Estimates for ideal, clean interfaces

hexagonal YB$_{2}$(10$\bar{1}$0) on hexagonal Ni$_{3}$N(11$\bar{2}$1) / ML-r²SCAN+rVV10 / work of interfacial separation: 4.78 J/m2
tetragonal Sn(110) on rhombohedral Bi$_{4}$Se$_{3}$(0001) / ML-r²SCAN+rVV10 / work of interfacial separation: 0.52 J/m2
hexagonal BeO(11$\bar{2}$0) on tetragonal MgH$_{2}$(100) / ML-r²SCAN+rVV10 / work of interfacial separation: 0.59 J/m2
tetragonal CdSnP$_{2}$(101) on rhombohedral RbTmO$_{2}$(0001) / ML-r²SCAN+rVV10 / work of interfacial separation: 0.37 J/m2